Estimates, from a fitted model

Columns: ML-estimated highest phonon frequency [cm⁻¹]; ML-estimated volume per atom [Å³]; ML-estimated linear thermal expansion coefficient [10⁻⁶ K⁻¹]
Pr₂SrAs₂SeO₁₁ is 885 14.20 11.6
LaSn₂ClO₉ is 1075 14.92 13.6
Cs2NaY0.98Cr0.02Cl6 is 283 30.8 31.8
CaIr0.2Rh0.8O3 is 671 11.29 10.0
Ga1.8Sn0.2O3 is 795 10.82 7.0
YPO3 is 986 13.54 10.4
HoFePO is 558 14.62 11.8
ErSbO₄ is 776 12.51 6.8
rhombohedral Bi₁.₈As₀.₂Se₃ (#166) is 193 27.8 15.5
Ba₅Sr₂PtWO₁₂ is 745 16.22 12.7
NdMgGe is 279 23.7 13.7
AsF₃O₄Pd₃ is 841 13.11 9.6
BeBr1.6Cl0.4 is 651 26.2 32.2
YGaP2 is 360 21.8 8.7
Cr₃Cd₄Cu₂SnO₁₆ is 910 13.54 8.0
Cs₄CoMoC₈P₈Cl₃ is 1379 24.5 21.7
Cs₄Sb₂Cd is 211 50.5 31.4
K₂AgIn₀.₉₉Ce₀.₀₁F₆ is 525 16.89 21.2
P₃Se₈ is 456 27.0 20.7
Ca₂CoMoO₆ is 785 11.54 12.3
InH₂ (indium dihydride) is 1900 16.00 25.8
I₂O₇ is 910 14.39 28.8
Li₂Al₂Pd is 456 14.62 19.3
Pnma Ca2GaHSb2 is 941 23.8 17.8